Predictions of a model fitted to DFT for possibly hypothetical materials (not first-principles results).

Calculations on La0.5Bi0.5Sc0.5Y0.5O3/SrSnO3 on LSAT(001) with an ML model of a dielectric-dependent hybrid + SOC (remark: this method failed a lab check) yield a conduction band offset of SrSnO3 with respect to La0.5Bi0.5Sc0.5Y0.5O3 of -0.82 eV.